Machine-learning estimates, not calculations

1. film of body-centered cubic V(110) on rhombohedral double perovskite Ba₂BiSbO₆(011̄2): ML-estimated r2SCAN+rVV10 (remark: this method failed a lab check: work of separation) work of separation W_sep 1.57 J/m2
2. film of rhombohedral Ba₂PCl(0001) on trigonal La₂O₃(011̄1): ML-estimated r2SCAN+rVV10 work of separation W_sep 0.32 J/m2
3. film of face-centered cubic Pd(100) on cubic ErSb(100): ML-estimated r2SCAN+rVV10 work of separation W_sep 3 J/m2
4. Pm-3m VTc(100) on I4/mmm In(101): ML-estimated r2SCAN+rVV10 work of separation W_sep 3.19 J/m2